# Values estimated by a neural network for possibly hypothetical materials

Calculations on CsMnPaS₄ (No. 74) with ML-r²SCAN shifted to the HSE06 gap yield an index of refraction along c at a wavelength of 589 nm of 2.50.
Calculations on TlAuSeO3 (P-3m1) with ML-r²SCAN shifted to the HSE06 gap yield an index of refraction along c at a wavelength of 589 nm of 2.22.
With ML-r²SCAN shifted to the HSE06 gap with spin–orbit coupling, we obtain for LiTlAg₂Se₂ (No. 164) an index of refraction along c at a wavelength of 589 nm of 3.33.
With ML-r²SCAN+rVV10 shifted to the HSE06 gap, we obtain for HoAsOSe₂ (No. 129) an index of refraction along c at a wavelength of 589 nm of 2.88.
With ML-r²SCAN shifted to the HSE06 gap, we obtain for Rb₃La(PO₄)₂ (No. 164) an index of refraction along c at a wavelength of 589 nm of 1.65.
Calculations on SrZnGe2As4 (I-4) with ML-r²SCAN shifted to the HSE06 gap yield an index of refraction along c at a wavelength of 589 nm of 4.12.
With ML-r²SCAN+rVV10 shifted to the HSE06 gap, we obtain for BaCeCuS₃ (No. 63) an index of refraction along c at a wavelength of 589 nm of 2.39.
With ML-r²SCAN shifted to the HSE06 gap, we obtain for La₃Y₂B₅S₁₅ (No. 33) an index of refraction along c at a wavelength of 589 nm of 2.57.
With ML-r²SCAN+U shifted to the HSE06 gap, we obtain for Ra₃CdPa₂O₉ (No. 164) an index of refraction along c at a wavelength of 589 nm of 2.01.
Calculations on LiAlSnSe₄ (No. 82) with ML-r²SCAN+rVV10 shifted to the HSE06 gap yield an index of refraction along c at a wavelength of 589 nm of 2.62.
With ML-r²SCAN shifted to the HSE06 gap, we obtain for Rb2KTe3O12 (Pc) an index of refraction along c at a wavelength of 589 nm of 1.85.
Calculations on NbCl₅ (No. 62) with ML-r²SCAN+rVV10 shifted to the HSE06 gap yield an index of refraction along c at a wavelength of 589 nm of 2.19.